# Values estimated by a neural network for real and hypothetical materials

When InAs/AlAs0.4375Sb0.5625 on In0.125Ga0.875Sb(001) is calculated with ML-HSE06 + SOC (remark: this method failed a lab check), the hole barrier from the first layer into the second is -0.05 eV. We ran ML-HSE06 + SOC on InP/MgSeTe (Te fraction 0.0625) (substrate: ZnTe(001)) (remark: this method failed a lab check) and found that its hole barrier from the first layer into the second is 1.09 eV. When GaP/In0.1875Al0.8125As0.625P0.375 (substrate: GaP(001)) is calculated with ML-HSE06 + SOC (remark: this method failed a lab check), the hole barrier from the first layer into the second is -0.10 eV. When Al0.125Ga0.875As0.75Sb0.25/SiGe (Ge fraction 0.90625) (substrate: Ge(110)) is calculated with ML-HSE06 + SOC (remark: this method failed a lab check), the hole barrier from the first layer into the second is -0.21 eV. When InAs0.1875P0.8125/GaAs0.5Sb0.5 on Ge(110) is calculated with ML-HSE06 + SOC (remark: this method failed a lab check), the hole barrier from the first layer into the second is -0.71 eV. We ran ML-HSE06 + SOC on InGaAs (In fraction 0.8125)/ZnCdSe (Zn fraction 0.5) (substrate: Cd0.4375Mg0.5625S0.9375Se0.0625(110)) (remark: this method failed a lab check) and found that its hole barrier from the first layer into the second is 1.05 eV. When MgSTe (Te fraction 0.1875)/AlAsSb (Sb fraction 0.75) (substrate: InP(001)) is calculated with ML-HSE06 + SOC (remark: this method failed a lab check), the hole barrier from the first layer into the second is -1.87 eV. When CdS/In0.25Al0.125Ga0.625As (substrate: GaAs(001)) is calculated with ML-HSE06 + SOC (remark: this method failed a lab check), the hole barrier from the first layer into the second is -1.39 eV. We ran ML-HSE06 + SOC on Al0.5Ga0.5As/GaAs0.875P0.125 on GaAs(001) (remark: this method failed a lab check) and found that its hole barrier from the first layer into the second is -0.25 eV. When AlAsSb (Sb fraction 0.125)/AlAsSb (Sb fraction 0.625) (substrate: In0.125Al0.875Sb(001)) is calculated with ML-HSE06 + SOC (remark: this method failed a lab check), the hole barrier from the first layer into the second is -0.12 eV. When Mg0.6875Cd0.3125S0.8125Te0.1875/Zn0.5Mg0.5Se0.625Te0.375 (substrate: InP(001)) is calculated with ML-HSE06 + SOC (remark: this method failed a lab check), the hole barrier from the first layer into the second is -0.59 eV. We ran ML-HSE06 + SOC on MgSe/InP on InAs(110) (remark: this method failed a lab check) and found that its hole barrier from the first layer into the second is -1.40 eV.